O$_{13}$Se$_{5}$Y$_{2}$ (No. 2)
functional: ML-r2SCAN meta-GGA
formation enthalpy: -1.68 eV atom⁻¹

interface of Cd$_{x}$Mg$_{1-x}$Se (x = 0.0625) with In$_{0.375}$Al$_{0.625}$As$_{0.125}$P$_{0.875}$, (001) orientation, at the in-plane lattice constant of In$_{0.625}$Ga$_{0.375}$P
functional: ML-HSE06 + SOC
remark: this method failed a lab check
VBO (Cd$_{0.0625}$Mg$_{0.9375}$Se relative to In$_{0.375}$Al$_{0.625}$As$_{0.125}$P$_{0.875}$): -1.04 eV

Bi$_{5}$Co$_{2}$CrGe$_{3}$O$_{17}$ (No. 148)
functional: ML-r²SCAN+U
remark: without LO-TO splitting
ω$_{max}$(Γ): 738 1/cm

Br$_{3}$C$_{5}$Ru$_{3}$ (No. 19)
functional: ML-HSE06 hybrid DFT
estimated bandgap energy: 0.86 eV

interface between Pt (111) and MoB (112)
functional: ML-r²SCAN+rVV10
remark: this method failed a lab check
interfacial work of separation: 4.41 J m-2

ordered BeTe$_{0.5}$S$_{0.5}$ (No. 122), Ti$_{Be}$ defect, in the growth that favours it most
functional: ML-r²SCAN with HSE06 band edges
remark: further charges may be stable
formation energy for E$_{F}$ in the middle of the band gap: 1.63 eV

GeIn$_{2}$MgP$_{4}$ (No. 121)
functional: ML-r2SCAN meta-GGA
electronic contribution to the dielectric constant from r2SCAN: 8.9

Mg3Ti3Cu6Ge2O16 (C2), (20-1) surface
functional: ML-r2SCAN meta-GGA
surface energy per unit area: 0.97 J m-2

non-crystalline Lu$_{0.68}$Si$_{0.22}$Ta$_{0.1}$O$_{1.71}$
functional: ML-r²SCAN with HSE06's shift
remark: a learned potential made the glass; this method failed a lab check
estimated Tauc gap: 5.29 eV

PdBi$_{2}$–monolayer MoSi$_{2}$N$_{4}$ interface
functional: ML-r²SCAN+rVV10 with HSE06 band edges
remark: this method failed a lab check
n-type SBH: 0.16 eV

a-Co$_{7}$Fe$_{10}$Ni$_{73}$P$_{10}$
functional: ML-r2SCAN meta-GGA
remark: a learned potential made the glass
formation energy E$_{f}$: -0.06 eV atom⁻¹

NbRh/GaN (10-10)
functional: ML-r²SCAN with HSE06 band edges
remark: this method failed a lab check
n-type SBH: 0.80 eV

Be$_{2}$GeSb$_{4}$Si (No. 12)
functional: ML-HSEsol
remark: without LO-TO splitting
ω$_{max}$(Γ): 544 1/cm

IrRu (No. 51), (102) facet
functional: ML-r2SCAN meta-GGA
work function φ: 5.07 eV

Ge/P$_{0.9}$In$_{0.1}$O$_{2.4}$ interface
functional: ML-r²SCAN with hybrid band edges
remark: a learned potential made the glass; this method failed a lab check
CBO (P$_{0.9}$In$_{0.1}$O$_{2.4}$ relative to Ge): 4.19 eV

interface of GaAs$_{1-x}$P$_{x}$ (x = 0.25) with GaAs$_{1-x}$P$_{x}$ (x = 0.6875), (001) orientation, at the in-plane lattice constant of GaAs
functional: ML-HSE06 + SOC
remark: this method failed a lab check
CBO (GaAs$_{0.3125}$P$_{0.6875}$ relative to GaAs$_{0.75}$P$_{0.25}$): 0.04 eV

HgNb$_{6}$Ni$_{2}$O$_{15}$ (No. 15)
functional: ML-r²SCAN+U
formation enthalpy: -2.49 eV atom⁻¹

amorphous Si63Ta18Sr19 oxynitride with 23% N
functional: ML-HSE06 hybrid DFT
remark: a learned potential made the glass
estimated E$_{gap}$ (incl. tail states): 3.87 eV

AcLi$_{2}$Mo$_{4}$O$_{16}$Y (No. 15)
functional: ML-r2SCAN meta-GGA
formation enthalpy: -2.64 eV atom⁻¹

GaNNb$_{3}$ (No. 15)
functional: ML-r2SCAN meta-GGA
remark: without LO-TO splitting
ω$_{max}$(Γ): 591 1/cm

Sr6Ca4Zr5O20 (C2/c)
functional: ML-HSE06, on the structure from r²SCAN+rVV10
electronic contribution to the relative permittivity at the HSE06 level: 3.70

hexagonal Ta$_{2}$GaC (0001) with a cubic PbTiO$_{3}$ (100) overlayer, fit 2
functional: ML-r²SCAN+rVV10
remark: this method failed a lab check
interfacial work of separation: 3.27 J m-2

non-crystalline Si$_{0.73}$Ta$_{0.2}$Ti$_{0.07}$O$_{2.1}$
functional: ML-HSE06 hybrid DFT
remark: a learned potential made the glass
estimated E$_{gap}$ (incl. tail states): 5.18 eV

BiO$_{3}$Sb (No. 14), Te$_{Sb}$ defect
functional: an ML model of the study of a defect (r²SCAN+rVV10, against HSE06's band edges)
remark: further charges may be stable
ΔH$_{f}$ of the defect at E$_{F}$ = E$_{VBM}$ + E$_{g}$/2 in its most favorable growth limit: 0.78 eV

SrLaAgTe2S (Cmcm)
functional: ML-r²SCAN+rVV10
effective hole mass: 0.78 m_e

CoInLiTa (No. 216)
functional: ML-r2SCAN meta-GGA
mean linear CTE at 300 K: 9.2 ×10⁻⁶ K⁻¹

non-crystalline AlLaO$_{x}$N$_{y}$ (Al:La = 60:40, O:N = 90:10)
functional: ML-r²SCAN with HSE06's shift
remark: a learned potential made the glass; this method failed a lab check
estimated Tauc gap: 4.72 eV

trigonal CaMg$_{2}$Sb$_{2}$ (0001)/cubic Cu$_{3}$NbS$_{4}$ (110)
functional: ML-r²SCAN+rVV10 with HSE06 band edges
VBO (CaMg$_{2}$Sb$_{2}$ relative to Cu$_{3}$NbS$_{4}$): 1.68 eV

GaP/In0.125Al0.875As on Zn0.8125Cd0.1875S(110)
functional: ML-HSE06 + SOC
remark: this method failed a lab check
VBO (GaP relative to In$_{0.125}$Al$_{0.875}$As): -0.24 eV

Cl$_{2}$NiO$_{6}$Se$_{2}$Sr$_{2}$ (No. 14), (001) facet, from the bulk band edges
functional: ML-r²SCAN+U
ionization potential: 6.72 eV

non-crystalline BSrSiO$_{x}$N$_{y}$ (B:Sr:Si = 57:31:12, O:N = 49:51)
functional: ML-r²SCAN+rVV10
remark: a learned potential made the glass
E: 64 GPa

As$_{4}$CrPt$_{3}$Sr$_{2}$ (No. 115)
functional: ML-HSE06 hybrid DFT
estimated bandgap energy: 0.00 eV